Machine-learning estimates, not calculations

1. silicon, Ag_Si-Ge_Si pair: surrogate HSE06 energy released by the reaction Ag_Si(0) + Ge_Si(0) → Ag_Si–Ge_Si(0) 0.11 eV
2. 2H-MoS2 in P63/mmc, Se on S's site next to interstitial Li: surrogate HSE06 binding energy (positive if they attract) (between neutral defects) -0.08 eV